A fitted model's guesses

crystal & symmetry & method & total (electronic + ionic) dielectric constant \\
\hline
CeTl$_2$O$_4$N & P$\bar{1}$ & ML-r2SCAN+U and HSE06 & 19.2 \\
Nd(HF)(ScF$_4$)$_2$F & R$\bar{3}$m & ML-r2SCAN meta-GGA & 9.6 \\
Ho$_{24}$O$_{33}$(PO$_4$)$_2$ & P222 & ML-r2SCAN meta-GGA & 14.1 \\
BaAl2CdIn2O8 & Imm2 & ML-r2SCANh & 12.8 \\
GeAs2Te4 & C2/m & ML-r2SCAN and r2SCAN+rVV10 & 148 \\
Sn2V2O7 & C2/m & ML-r2SCAN+U and HSE06 & 20.1 \\
Cd$_2$SiGeP$_4$ & I$\bar{4}$ & ML-r2SCANh & 11.8 \\
silver barium iron oxide AgBaFeO$_3$ & C2/m & ML-r2SCAN meta-GGA & 14.4 \\